Se0.73As0.14Ga0.13 glass was studied in ML-r2SCAN+rVV10 (remark: a learned potential made the glass), where its dens. equals 4.4 g/cm^3.
Within ML-r2SCAN+U, LiBaGdMo3O12 (space group P1) (remark: without LO-TO splitting) is found to have a top zone-centre optical mode of 955 cm^-1.
Pb(001)/ZnO(11−20) was studied in ML-r2SCAN+rVV10 (remark: this method failed a lab check), where its work of separation W_sep equals 0.7 J m⁻².
the strontium calcium palladium antimonide Sr2CaPd4Sb3 (space group P-4m2, No. 115) was studied in ML-r2SCAN, where its bulk modulus K equals 73 GPa.
LiZn2ScS4 (space group Cc) was studied in ML-r2SCAN+rVV10, where its bulk modulus K equals 59 GPa.
Within ML-r2SCAN and r2SCAN+rVV10, Na9Pu3V6Bi2Se2S20 (space group C2/m) is found to have an εs of 21.
Within ML-PBEsol, the calcium gold indium nitride Ca4AuInN2 (space group Amm2, No. 38) is found to have a bulk modulus K of 55 GPa.
Within ML-HSE06, the (112) surface of Zr2TiCu12S12 (space group P-4m2) (from the bulk band edges) is found to have an E_vac − E_VBM of 5.7 eV.